These calculated values have been blurred a little, so none is exact.

The metastable charge-state transition level (4+/3+) referenced to the VBM obtained with approximate HSE06 for the F-C pair (F_{O}–C_{O}) in ferroelectric orthorhombic hafnium oxide is 3.2 eV.
The approximate r2SCAN result for the upper bound on the 3D migration barrier of migration of the Sb interstitial in ordered ferroelectric HZO (q = +5) (remark: The r2SCAN search in the smaller supercell gave a path whose top lies 0.3 eV above this path's highest saddle in that same cell; In r2SCAN the search met a form with two or more host atoms on other elements' sites, 2.4 eV under the path's top) is 3.60 eV.
The pairing energy for neutral pair from neutral constituents (energy cost of separating the pair) obtained with approximate HSE06 for the Ga-Ga pair (Ga_{Mg}–Ga_{Mg}) in rock-salt magnesium oxide is 1.0 eV.
We consider crystalline W3Lu on amorphous HfO2 with 7 O/nm² between them (remark: a learned potential made the glass), for which the approximate r2SCAN unrelaxed interfacial separation energy per unit area is 3.93 J/m2.
Using approximate r2SCAN, we find that the segregation energy from bulk In0.5Al0.5As for Zn_Al, Zn_Ga or Zn_In at the In0.5Al0.5As/In0.5Ga0.5As(001) interface (incorporated dose: 0.72x10^14 at/cm2) is about -0.11 eV.
The table lists the approximate HSE06 migration barrier along [0 0 1] for Mo migration by the interstitial mechanism in Al2O3 (R-3c, corundum, charge +2, unpaired electrons: 2) (remark: 1 of the search's elastic bands or relaxations gave no result, which could hide a lower path) as 3.03 eV.
The approximate HSE06 result for the pairing energy for neutral pair from neutral constituents (energy cost of separating the pair) of interstitial H next to interstitial H in CaF2 (Fm-3m) is about 4.67 eV.
The approximate HSE06 data give the (0 0 1) in-plane migration barrier for migration of the Mn interstitial in hexagonal boron nitride (q = 0, unpaired electrons: 3) as about 0.83 eV.
System: AuI(001) with an InGaZnO4(11-20) overlayer; functional: approximate r2SCAN+rVV10 with HSE06 band edges; ΔEv (InGaZnO4 relative to AuI): -1.48 eV.
For a bilayer with WSeS on top of SnS (remark: this method failed a lab check: barrier for holes), the ΔEv (SnS relative to WSeS) at the approximate r2SCAN+rVV10 with HSE06 band edges level of theory is 0.10 eV.
What does approximate r2SCAN give for the max. ETS over solute jumps of Sc migration by the vacancy mechanism in In2O3 (Ia-3, bixbyite, on In's site, paired with a vacancy of In, charge -3)? about 2.2 eV.
With approximate r2SCAN, the lowest total energy found for defects 3.85 Å apart minus that of the nearest pair in the 0 charge state for the Zn-Si pair (Zn_{Al}–Si_{Al}) in alpha-alumina is about 0.15 eV.
The approximate r2SCAN data give the metastable charge-state transition level (4+/3+) referenced to the VBM for N on O's site next to Sr on Hf's site in HfZrO4 (Pc, an ordered alloy) (remark: the host may rearrange around N_O–Sr_Hf(+3)) as -0.57 eV.
Modelling the F-F pair (F_{i}–F_{i}) in alpha-quartz silica (remark: the host may rearrange around F_i–F_i(0); F_i can rearrange into a lower defect) with approximate HSE06, one finds that the pairing energy for neutral pair from neutral constituents (energy cost of separating the pair) is 2.5 eV.
Using approximate r2SCAN+rVV10 with HSE06 band edges, we find that the ΔEv (VFeSb relative to SiGe) for SiGe(110) with a VFeSb(110) overlayer is 0.11 eV.
